Neural-network predictions for materials that may not exist:

ZnS/In0.25Al0.375Ga0.375P, pseudomorphic on Ge(110) / ML-HSE06+SOC (remark: this method failed a lab check) / conduction band offset of In0.25Al0.375Ga0.375P with respect to ZnS 0.22 eV
Al0.625Ga0.375As0.3125P0.6875/GaAs1−xSbx (x = 0.0625), pseudomorphic on In0.96Ga0.04P(110) / ML-HSE06+SOC (remark: this method failed a lab check) / conduction band offset of GaAs0.9375Sb0.0625 with respect to Al0.625Ga0.375As0.3125P0.6875 -0.41 eV
InAs0.875Sb0.125/In0.25Al0.75As0.25Sb0.75 on GaAs0.25Sb0.75(001) / ML-HSE06+SOC (remark: this method failed a lab check) / conduction band offset of In0.25Al0.75As0.25Sb0.75 with respect to InAs0.875Sb0.125 1.27 eV
InP/InAs0.625P0.375 on InP(110) / ML-HSE06+SOC (remark: this method failed a lab check) / conduction band offset of InAs0.625P0.375 with respect to InP -0.23 eV
Al0.4375Ga0.5625As0.4375Sb0.5625/In0.4375Ga0.5625As0.6875Sb0.3125 on InAs0.625P0.375(001) / ML-HSE06+SOC (remark: this method failed a lab check) / conduction band offset of In0.4375Ga0.5625As0.6875Sb0.3125 with respect to Al0.4375Ga0.5625As0.4375Sb0.5625 -0.73 eV
GaAs/Zn0.75Cd0.25S0.4375Se0.5625, pseudomorphic on GaAs(001) / ML-HSE06+SOC (remark: this method failed a lab check) / conduction band offset of Zn0.75Cd0.25S0.4375Se0.5625 with respect to GaAs -0.08 eV
Si0.3125Ge0.625Sn0.0625/Si1−xGex (x = 0.90625), pseudomorphic on Ge(001) / ML-HSE06+SOC (remark: this method failed a lab check) / conduction band offset of Si0.09375Ge0.90625 with respect to Si0.3125Ge0.625Sn0.0625 0.05 eV
In0.25Ga0.75As0.6875Sb0.3125/In0.75Al0.25As0.8125P0.1875 on InP(001) / ML-HSE06+SOC (remark: this method failed a lab check) / conduction band offset of In0.75Al0.25As0.8125P0.1875 with respect to In0.25Ga0.75As0.6875Sb0.3125 0.05 eV
Zn0.25Cd0.375Mg0.375S/ZnSe, pseudomorphic on GaSb(110) / ML-HSE06+SOC (remark: this method failed a lab check) / conduction band offset of ZnSe with respect to Zn0.25Cd0.375Mg0.375S -0.13 eV
GaAs1−xPx (x = 0.625)/GaAs, pseudomorphic on InP(001) / ML-HSE06+SOC (remark: this method failed a lab check) / conduction band offset of GaAs with respect to GaAs0.375P0.625 -0.22 eV
Cd0.5Mg0.5S0.6875Te0.3125/GaAs0.25Sb0.75 on GaSb(001) / ML-HSE06+SOC (remark: this method failed a lab check) / conduction band offset of GaAs0.25Sb0.75 with respect to Cd0.5Mg0.5S0.6875Te0.3125 -0.21 eV
GaAs1−xSbx (x = 0.6875)/InxGa1−xAs (x = 0.125), pseudomorphic on GaAs(110) / ML-HSE06+SOC (remark: this method failed a lab check) / conduction band offset of In0.125Ga0.875As with respect to GaAs0.3125Sb0.6875 -0.09 eV
Si0.375Ge0.625/Si0.3125Ge0.6875 on Ge(110) / ML-HSE06+SOC (remark: this method failed a lab check) / conduction band offset of Si0.3125Ge0.6875 with respect to Si0.375Ge0.625 0.02 eV
InxAl1−xAs (x = 0.25)/InxAl1−xAs (x = 0.625), pseudomorphic on InAs0.4375P0.5625(110) / ML-HSE06+SOC (remark: this method failed a lab check) / conduction band offset of In0.625Al0.375As with respect to In0.25Al0.75As -0.35 eV
AlxGa1−xN (x = 0.1875)/CdxZn1−xO (x = 0.125), pseudomorphic on AlN(0001) / ML-HSE06+SOC (remark: this method failed a lab check) / conduction band offset of Cd0.125Zn0.875O with respect to Al0.1875Ga0.8125N -0.98 eV
AlAs/GaAs0.4375P0.5625 on Al0.375Ga0.625P(001) / ML-HSE06+SOC (remark: this method failed a lab check) / conduction band offset of GaAs0.4375P0.5625 with respect to AlAs 0.53 eV